ML-HSE06 with spin–orbit coupling predicts that the AlAs0.875Sb0.125/ZnS0.4375Te0.5625 heterojunction on a (110) InP substrate (remark: this method failed a lab check) has a hole barrier from AlAs0.875Sb0.125 into ZnS0.4375Te0.5625 of 0.24 eV.